Estimates for ideal, clean interfaces

ML-predicted r²SCAN+rVV10 predicts that Cmce CoGe2(201) on Fm-3m Co2FeAl(110) has a work of interfacial separation of 3.69 J m-2.

ML-predicted r²SCAN+rVV10 predicts that the interface between La(111) and Zr-terminated orthorhombic perovskite-type CaZrO₃(010) (remark: this method failed a lab check: a work of adhesion's change between two substrates) has a work of separation (WoS) of 1.55 J m-2.

ML-predicted r²SCAN+rVV10 gives Fm3̄m Ca(111) covered by Pm3̄m YPd₃(111) a work of interfacial separation of 2.21 J m-2.

ML-predicted r²SCAN+rVV10 gives Im3̄m Nb(111) covered by Fm3̄m VH₂(111) a work of interfacial separation of 3.23 J m-2.